According to ML-r2SCAN with HSE06 band edges, the point defect Sr_Ag in AgAuO2 (silver gold oxide) (P2_1/c) (remark: further charges may be stable) has a (1+/0) thermodynamic transition level above the valence band edge of 1.8 eV.
According to ML-HSE, S vacancy in MgZn2S3 (Imm2) (remark: further charges may be stable) has a (1+/0) thermodynamic transition level above the valence band edge of 1.9 eV.
At the ML-DD-RSH-CAM level, the point defect Mn_Li in Li2Ca2SbAs (Pmc2_1) (remark: further charges may be stable) shows a (1+/0) thermodynamic transition level above the valence band edge of 1.0 eV.
At the ML-HSE level, the point defect Sb_Sn in Ba-Sn compound Ba2Sn (Pnma) (remark: further charges may be stable) shows a (1+/0) thermodynamic transition level above the valence band edge of 0.3 eV.
According to ML-DD-RSH-CAM, the point defect V_Cu in Sr2CuO2I (R-3m) (remark: further charges may be stable) has a (1+/0) thermodynamic transition level above the valence band edge of 1.0 eV.
According to ML-r2SCAN with HSE06 band edges, In on Ag's site in AgInO2 (P63/mmc) (remark: further charges may be stable) has a (1+/0) thermodynamic transition level above the valence band edge of 1.2 eV.
According to ML-r2SCAN with HSE06 band edges, S on N's site in ZnGa14GeN16 (P-4m2) (remark: further charges may be stable) has a (1+/0) thermodynamic transition level above the valence band edge of 2.9 eV.
According to ML-HSE, the point defect Mg_Cu in LiCuO (lithium copper oxide) (I4/mmm) (remark: further charges may be stable) has a (1+/0) thermodynamic transition level above the valence band edge of 1.9 eV.
At the ML-r2SCAN+rVV10 with HSE06 band edges level, the point defect Sc_i in AgScSe2 (silver scandium selenide) (I-42d) (remark: further charges may be stable) shows a (1+/0) thermodynamic transition level above the valence band edge of 2.2 eV.
At the ML-r2SCAN with HSE06 band edges level, the point defect Mg_Ca in calcium magnesium oxide (C2/m) (remark: further charges may be stable) shows a (1+/0) thermodynamic transition level above the valence band edge of 0.6 eV.
According to ML-r2SCAN with HSE06 band edges, the point defect Zr_La in La2W2O9 (lanthanum tungsten oxide) (P-1) (remark: further charges may be stable) has a (1+/0) thermodynamic transition level above the valence band edge of 3.7 eV.
According to ML-r2SCAN with HSE06 band edges, the point defect Nd_i in Nd2ZnO4 (neodymium zinc oxide) (P4_2/ncm) (remark: further charges may be stable; 4f levels left out) has a (1+/0) thermodynamic transition level above the valence band edge of 3.4 eV.
At the ML-r2SCAN+rVV10 with HSE06 band edges level, the point defect Rb_i in RbCuMnTe2 (rubidium copper manganese telluride) (I-4m2) (remark: further charges may be stable) shows a (1+/0) thermodynamic transition level above the valence band edge of 1.9 eV.
According to ML-r2SCAN+rVV10 with HSE06 band edges, Br on S's site in Ba4AgGaS6 (P21/c) (remark: further charges may be stable) has a (1+/0) thermodynamic transition level above the valence band edge of 2.6 eV.
According to ML-HSE, the point defect Se_La in BaLa2Se4 (barium lanthanum selenide) (Fddd) (remark: further charges may be stable) has a (1+/0) thermodynamic transition level above the valence band edge of 0.9 eV.
According to ML-HSE, the point defect H_i in beta-tellurium trioxide (remark: further charges may be stable) has a (1+/0) thermodynamic transition level above the valence band edge of 2.9 eV.